Estimated by a model fitted to DFT

| crystal | symmetry | system | theory | remark | result |
|---|---|---|---|---|---|
| zircon, ZrSiO4 | - | Li_Si substitution paired with a vacancy on the O site | ML-estimated HSE06 | shallow levels aren't counted | ε(+1/-1) above the valence band maximum 1.56 eV |
| monoclinic ZrO2 | - | Zr vacancy paired with a Ni_i interstitial | ML-predicted HSE06 | shallow levels aren't counted | ε(-1/-2) − E_V 1.78 eV |
| SiGe, ordered as zinc blende (the real alloy is random) | - | substitutional Ga on the Si sublattice paired with Li on the Si site | surrogate HSE06 | shallow levels aren't counted | 0/-1 charge-state transition energy above the VBM 0.18 eV |
| Si2N2O | Cmc21 | one F atom in place of a host N atom directly beside one Cl atom in an interstitial position | surrogate HSE06 | shallow levels aren't counted | E(-1/-3) − E_VBM 6.18 eV |
| wurtzite ZnO | - | C at an interstitial site and the Mo-on-Zn substitution on neighbouring sites | estimated HSE06 | shallow levels aren't counted | E(+2/+1) − E_VBM 1.65 eV |
| zinc-blende GaAs | - | complex of a P atom occupying a Ga site and an As vacancy | ML-HSE06 | shallow levels aren't counted | position of the +2/+1 level above the VBM 0.15 eV |
| molybdenite (MoS2) | P63/mmc | nearest-neighbour pair of a single P atom replacing S and an interstitial Ni atom | surrogate HSE06 | shallow levels aren't counted | thermodynamic 0/-1 level above the valence band 1.19 eV |
| wurtzite AlN | - | Mn on Al's site next to S on N's site | ML-estimated HSE06 | shallow levels aren't counted | +1/0 thermodynamic level (from VBM) 1.79 eV |
| α-quartz SiO2 | - | complex of H at an interstitial site and one Li atom in an interstitial position at nearest-neighbour separation | ML-estimated HSE06 | shallow levels aren't counted | transition level above valence band (+2/0) 3.59 eV |
| cubic Y2O3 | - | Ga in place of one Y atom paired with interstitial N | ML-predicted HSE06 | shallow levels aren't counted | transition level above valence band (-1/-2) 4.04 eV |
| Hf0.5Zr0.5O2 in hafnia's polar orthorhombic form, with Hf and Zr in alternate (001) planes | - | Zn substituting for Zr beside an In_Hf substitution | surrogate HSE06 | shallow levels aren't counted | ε(+1/0) referenced to the valence band edge 0.58 eV |
| 2H-WSe2 | P63/mmc | nearest-neighbor pair of phosphorus substituting for selenium and potassium at a tungsten site | ML-HSE06 | shallow levels aren't counted | energy of the 0/-1 transition above the valence band top 0.63 eV |
| germanium | - | Ti_Ge-Zn_Ge complex | ML-predicted HSE06 | shallow levels aren't counted | E(-1/-2) − E_VBM 0.21 eV |
| bulk hexagonal BN | - | substitutional As on the N sublattice paired with interstitial H | ML-predicted HSE06 | shallow levels aren't counted | thermodynamic +1/0 level above the valence band 3.28 eV |
| β-Ga2O3 | - | Li_Ga-Te_O pair | surrogate HSE06 | shallow levels aren't counted | thermodynamic charge transition level (+2/0) from the valence band 2.31 eV |
| zinc-blende GaSb | - | one Fe atom in an interstitial position and a single Ga vacancy on neighbouring sites | ML-predicted HSE06 | shallow levels aren't counted | 0/-1 level relative to the VBM 0.1 eV |